Surrogate-model predictions

1. ZB InP, As_P–Zr_In complex: ML-HSE06 hybrid DFT binding energy (positive if they attract) (As_P(0) + Zr_In(+1) → As_P–Zr_In(+1)) 0.01 eV
2. 2H-AlN, Li_Al–V_Al complex: estimated HSE06 hybrid DFT binding energy (positive if they attract) (Li_Al(-2) + v_Al(-1) → Li_Al–v_Al(-3)) -0.65 eV
3. h-BN (P6₃/mmc), N_B–Si_B complex: estimated HSE06 hybrid DFT binding energy (positive if they attract) (between neutral defects) 1.08 eV
4. C-type Sc₂O₃, Be_Sc–Sb_Sc complex: ML-estimated HSE06 hybrid DFT binding energy (positive if they attract) (Be_Sc(0) + Sb_Sc(+2) → Be_Sc–Sb_Sc(+2)) 0.42 eV
5. beta-Ga₂O₃, Be_Ga–Cᵢ complex: ML-estimated HSE06 hybrid DFT binding energy (positive if they attract) (Be_Ga(-1) + C_i(0) → Be_Ga–C_i(-1)) 0.6 eV
6. alpha-quartz SiO₂ (P3₂21), V_Si–Nᵢ complex: ML-HSE06 hybrid DFT binding energy (positive if they attract) (v_Si(0) + N_i(-1) → v_Si–N_i(-1)) 4.91 eV
7. Si2N2O (Cmc21), interstitial F next to interstitial vanadium (V, which isn't a vacancy): ML-estimated HSE06 hybrid DFT binding energy (positive if they attract) (F_i(-1) + vanadium_i(+1) → F_i–vanadium_i(0)) 2.06 eV
8. baddeleyite-type HfO₂, pair made of an interstitial Fe atom and an interstitial vanadium atom: ML-HSE06 hybrid DFT binding energy (positive if they attract) (Fe_i(+1) + vanadium_i(+2) → Fe_i–vanadium_i(+3)) -0.12 eV
9. 4H-SiC, Be_Si–Nᵢ complex: ML-HSE06 hybrid DFT binding energy (positive if they attract) (Fermi level at the valence band's top) 3.29 eV
10. rock-salt MgO, Zr_Mg–Niᵢ complex: ML-HSE06 hybrid DFT binding energy (positive if they attract) (between neutral defects) 0.67 eV
11. zinc-blende GaAs (F4̄3m), Ti_Ga–Liᵢ complex: estimated HSE06 hybrid DFT binding energy (positive if they attract) (Ti_Ga(0) + Li_i(+1) → Ti_Ga–Li_i(+1)) 0.05 eV
12. monoclinic ZrO2 (P21/c), Fe on Zr's site next to interstitial Cu: surrogate HSE06 hybrid DFT binding energy (positive if they attract) (Fe_Zr(-2) + Cu_i(+1) → Fe_Zr–Cu_i(-1)) 1.12 eV
13. zinc-blende CdTe (F4̄3m), Br_Te–Cᵢ complex: ML-HSE06 hybrid DFT binding energy (positive if they attract) (Br_Te(+1) + C_i(0) → Br_Te–C_i(+1)) 0.49 eV
14. bixbyite In₂O₃, B_In–Hf_In complex: estimated HSE06 hybrid DFT binding energy (positive if they attract) (B_In(0) + Hf_In(+1) → B_In–Hf_In(+1)) 0.18 eV
15. cubic CeO₂, pair made of an interstitial K atom and an interstitial vanadium atom: estimated HSE06 hybrid DFT binding energy (positive if they attract) (K_i(+1) + vanadium_i(+3) → K_i–vanadium_i(+4)) -0.09 eV
16. HfZrO₄ (Pc), Ga_O–Cuᵢ complex, ordered arrangement of the alloy atoms: ML-predicted HSE06 hybrid DFT binding energy (positive if they attract) (between neutral defects) 2.82 eV